ML estimates for real and hypothetical materials

trigonal HfS2(0001) contacted by fcc Cu(111) was studied in ML-r2SCAN+rVV10 with HSE06 band edges (remark: this method failed a lab check), where its electron barrier equals 0.22 eV.
Within ML-DFT-HSE06, TaNbSi2N6 (space group P21) is found to have an estimated band gap of 2.44 eV.